Estimates, from a fitted model

For each compound: ML-estimated bandgap [eV]; ML-estimated coefficient of thermal conductivity [W/mK]; ML-estimated average volume per atom [Å³]; ML-estimated formation enthalpy [eV atom⁻¹]
AlAs$_{0.47}$Sb$_{0.53}$ is 1.68 22.3 25.7 -0.40
Cs$_2$P$_2$Hg$_{0.08}$Pd$_{0.92}$S$_6$ is 2.14 0.77 28.7 -0.83
RbLuSe$_{0.04}$S$_{1.96}$ is 3.90 2.55 26.2 -2.10
Sn$_2$SbS$_{1.22}$Se$_{0.78}$I$_3$ is 1.56 0.459 33.3 -0.39
Br$_4$I$_2$Rb$_2$Te is 1.67 0.444 37.9 -1.04
FeTe$_{1.98}$Se$_{0.02}$ is 0.35 3.08 21.2 -0.19
As0.1Bi0.9Al2Se4 is 1.65 0.95 26.5 -0.81
CoO4Sr3 is 2.47 2.77 15.41 -2.62
Li0.95Zn0.2Ga0.05Ge1.8N3 is 3.69 14.9 11.27 -0.51
Na$_2$Hg$_3$Ru$_2$S$_8$ is 1.56 1.17 22.4 -0.55
Fe$_3$BiS$_4$O$_{18}$ is 2.50 3.29 12.79 -1.59
K$_4$BaMn$_3$Sn$_2$S$_{10}$ is 1.93 0.99 26.5 -1.23
Rb$_6$La$_2$Ga$_2$W$_3$O$_{18}$ is 4.07 1.28 16.35 -2.55
SrMgGe$_2$O$_6$ is 5.24 3.83 12.48 -2.59
LaTlSiSe4 (space group Pbca) is 2.25 0.55 28.2 -1.19
Dy$_3$LaMoO$_9$ is 2.90 1.31 13.73 -3.40
Ba$_{0.89}$Ca$_{0.11}$TiO$_3$ is 3.30 3.27 12.73 -3.45
NaLa$_2$GdZr$_2$O$_9$ is 5.23 1.53 14.17 -3.62
Tl0.95Cu0.05YbS2 is 1.74 1.13 24.6 -1.51
Rb$_2$Sn(PS$_3$)$_2$ is 2.67 0.78 27.2 -0.79
In$_4$SnO$_7$ is 2.90 3.94 13.56 -1.80
N2NbRb is 2.30 5.6 19.52 -0.90
KInO$_2$ is 3.81 5.9 14.34 -1.87
Ba$_{0.95}$Ca$_{0.05}$YAgSe$_3$ is 2.16 1.00 26.4 -1.75